Estimates, from a fitted model

ML-estimated average atomic volume [Å³]:
CuAlO₃ = 9.54
Na₂NbAgSe₄ = 28.5
K₂Yb₃SbO₈ (P2₁/c) = 14.14
CoSbSe = 18.25
TbPb6FO7 = 19.27
FeCuCCl₄O (P1̄) = 21.8
Ba2BiAsS6 = 27.2
Cs₅Mn₂ClN₄O₁₅ = 18.08
Ce0.4Gd3.6IrCd = 27.2
GdPtPd = 18.54
SrTbF₅ = 13.69
(NH₄)₂KGaF₆ = 9.40
Sr₃Fe₂O₈ = 12.50
Zn₄As₃C₃N₃O₁₃ = 14.01
CdSn2TeO12 = 15.33
CuBr₃ = 28.0
NaZnAsH2O5 = 11.51
KRb2Ge5NO14 = 15.25
Y0.8Yb0.2PO4 = 12.09
Zn₀.₉₅Cu₀.₀₅Cr₂O₄ = 10.34
Y₃ReSe₈ (P2₁/c) = 23.7
KSeO₃ = 17.09
In₂Li = 22.6
NaMgH₂Ir₃O₇ = 9.81